Properties predicted by machine learning for real and hypothetical materials (not calculations).

a largely disordered AgAl gate electrode on a-HfO2 was studied in ML-r2SCAN meta-GGA (remark: a learned potential made the glass; this method failed a lab check), where its effective work function equals 3.53 eV. a crystalline Zr3TiN4 gate electrode on a-HfSiO4, with 7 interfacial O atoms per nm² was studied in ML-r2SCAN meta-GGA (remark: a learned potential made the glass; this method failed a lab check), where its effective work function equals 4.91 eV. Within ML-r2SCAN meta-GGA, Cr3Zr on amorphous Al2O3 (remark: a learned potential made the glass; this method failed a lab check) is found to have an effective work function of 3.74 eV. Within ML-r2SCAN meta-GGA, a crystalline TaAlN2 gate electrode on a-HfO2 (remark: a learned potential made the glass; this method failed a lab check) is found to have an effective work function of 3.94 eV. a Tl3Nb gate electrode on a-Al2O3 was studied in ML-r2SCAN meta-GGA (remark: a learned potential made the glass; this method failed a lab check), where its effective work function equals 3.85 eV. a crystalline PtW gate electrode on a-ZrO2, with 4.5 interfacial O atoms per nm² was studied in ML-r2SCAN meta-GGA (remark: a learned potential made the glass; this method failed a lab check), where its effective work function equals 4.80 eV. Within ML-r2SCAN meta-GGA, Re3Bi on amorphous HfO2 (remark: a learned potential made the glass; this method failed a lab check) is found to have an effective work function of 4.39 eV. an OsRu gate electrode on a-Al2O3 was studied in ML-r2SCAN meta-GGA (remark: a learned potential made the glass; this method failed a lab check), where its effective work function equals 4.56 eV.